ML-DFT (r2SCAN) gives the Co_Hf–Hf_Co double antisite in YHfCo10 in No. 47 (charge: 0) an E_f (close antisite pair) of 1.32 eV.

ML-DFT (r2SCAN) gives the Bi_Ge–Ge_Bi double antisite in sillenite-type Bi12GeO20 (charge: 0) an E_f (close antisite pair) of 1.74 eV.

ML-DFT (r2SCAN) predicts that the Si_Pt–Pt_Si double antisite in Pt3Si2 in No. 167 (charge: 0) has an E_f (close antisite pair) of 2.53 eV.

ML-DFT (r2SCAN) predicts that the Be_Ru–Ru_Be double antisite in Be8RuO8 in No. 156 (charge: 0) has an E_f (close antisite pair) of 1.11 eV.

ML-DFT (r2SCAN) gives the Fr_Mo–Mo_Fr double antisite in FrFeMo2O8 in No. 147 (charge: 0) an E_f (close antisite pair) of 6.25 eV.

ML-DFT (r2SCAN) predicts that the B_Si–Si_B double antisite in Cr5Si3B in No. 6 (charge: 0) has an E_f (close antisite pair) of 1.38 eV.

ML-DFT (r2SCAN) predicts that the Sc_Si–Si_Sc double antisite in Sc7SiSe5 in No. 63 (charge: 0) has an E_f (close antisite pair) of 4.23 eV.

ML-DFT (r2SCAN) predicts that the Ge_In–In_Ge double antisite in Rh2InGe in No. 225 (charge: 0) has an E_f (close antisite pair) of 0.06 eV.

ML-r2SCAN+rVV10 predicts that the C_N–N_C double antisite in GeC4N6 in No. 62 (charge: 0) has an E_f (close antisite pair) of 1.80 eV.

ML-DFT (r2SCAN) predicts that Si and Tb on each other's sites in TbCoSi2 in Cmcm (charge: 0) has an E_f (close antisite pair) of 4.25 eV.

ML-DFT (r2SCAN) predicts that the Al_Sc–Sc_Al double antisite in Sc3AlO7 in No. 2 (charge: 0) has an E_f (close antisite pair) of 0.67 eV.

ML-DFT (r2SCAN) predicts that the Fe_Sb–Sb_Fe double antisite in Hf6FeSb2 in No. 189 (charge: 0) has an E_f (close antisite pair) of 1.58 eV.

ML-DFT (r2SCAN) gives the P_Zn–Zn_P double antisite in ZnP in No. 107 (charge: 0) an E_f (close antisite pair) of 2.57 eV.

ML-DFT (r2SCAN) gives the Sb_Re–Re_Sb double antisite in SbReSi in No. 189 (charge: 0) an E_f (close antisite pair) of 3.88 eV.

ML-r2SCAN+rVV10 gives the O_Nb–Nb_O double antisite in CrNb2SiO10 in No. 81 (charge: 0) an E_f (close antisite pair) of 7.96 eV.

ML-r2SCAN+rVV10 gives In and Pb on each other's sites in InPb2Br5 in I4/mcm (charge: 0) an E_f (close antisite pair) of 0.25 eV.